Calculated results with some random noise added

| compound | space group | system | method | remark | result |
|---|---|---|---|---|---|
| monoclinic HfO2 | P21/c | Ca on Hf's site next to Si on Hf's site | approximate HSE06 | some electrons of Ca_Hf–Si_Hf(-3) may be the host's own | transition level above valence band (-2/-3) 4.81 eV |
| β-silicon nitride | - | pair made of interstitial H and a Ti-for-Si substitution (H_i–Ti_Si) | approximate HSE06 | - | transition level above valence band (+1/0) 2.99 eV |
| InGaZnO4 (IGZO) | No. 10 | pair made of a N-for-O substitution and a F-for-O substitution (N_O–F_O), alloy with ordered site occupancy | approximate HSE06 | - | transition level above valence band (+3/+1) 0.96 eV |
| 4H-silicon carbide | - | pair made of a Ti-for-Si substitution and a F-for-C substitution (Ti_Si–F_C) | approximate HSE06 | - | transition level above valence band (+3/+1) 0.21 eV |